Surrogate-model predictions

| Crystal | Symmetry | Case | Method | Result |
|---|---|---|---|---|
| fluorite CeO2 | - | complex of magnesium on the cerium site and lithium on the cerium site (Mg_Ce–Li_Ce) | ML-predicted HSE06 | association energy (neutral pair from neutral constituents, positive if bound) 1.28 eV |
| α-SnO | P4/nmm | In on Sn's site next to Y on Sn's site | ML-estimated HSE06 | association energy (neutral pair from neutral constituents, positive if bound) 0.85 eV |
| wurtzite GaN | P63mc | Ag on Ga's site next to Na on Ga's site | ML-estimated HSE06 | association energy (neutral pair from neutral constituents, positive if bound) 0.93 eV |
| cubic CaF2 | - | complex of selenium on the fluorine site and chlorine on the fluorine site (Se_F–Cl_F) | estimated HSE06 | association energy (Fermi energy at the conduction band edge, positive if bound) 0.68 eV |
| diamond cubic Si | No. 227 | complex of chromium at an interstitial site and chlorine at an interstitial site (Cr_i–Cl_i) | ML-HSE06 | association energy ((Cl_i-Cr_i)^{×} from Cl_i^{×} + Cr_i^{×}, positive if bound) 1.07 eV |
| monoclinic HfO2 | No. 14 | complex of a hafnium-site vacancy and molybdenum on the hafnium site (V_Hf–Mo_Hf) | ML-predicted HSE06 | association energy ((Mo_Hf-V_Hf)′′ from Mo_Hf^{••} + V_Hf′′′′, positive if bound) 2.48 eV |
| 2H-AlN | - | complex of oxygen at an interstitial site and hydrogen at an interstitial site (O_i–H_i) | ML-estimated HSE06 | association energy ((H_i-O_i)′′′ from H_i′ + O_i′′, positive if bound) -0.67 eV |
| 4H-SiC | - | complex of rhenium on the silicon site and indium on the carbon site (Re_Si–In_C) | surrogate HSE06 | association energy ((In_C-Re_Si)^{×} from In_C′ + Re_Si^{•}, positive if bound) 1.58 eV |
| α-quartz SiO2 | P3221 | Sc on Si's site next to Si on O's site | ML-estimated HSE06 | association energy (neutral pair from neutral constituents, positive if bound) 3.68 eV |
| alpha-quartz GeO2 | P3121 | Ti on Ge's site next to interstitial Be | ML-estimated HSE06 | association energy ((Ti_Ge-Be_i)^{×} from Ti_Ge^{×} + Be_i^{×}, positive if bound) 0.44 eV |
| InGaZnO4 | No. 10 | complex of vanadium at an interstitial site and hydrogen at an interstitial site, long-range-ordered alloy | surrogate HSE06 | association energy ((H_i-vanadium_i)^{••••} from H_i^{•} + vanadium_i^{•••}, positive if bound) -0.78 eV |
| cubic Sc2O3 | No. 206 | complex of hydrogen at an interstitial site and molybdenum on the scandium site (H_i–Mo_Sc) | ML-HSE06 | association energy ((Mo_Sc-H_i)′′ from Mo_Sc′ + H_i′, positive if bound) 0.14 eV |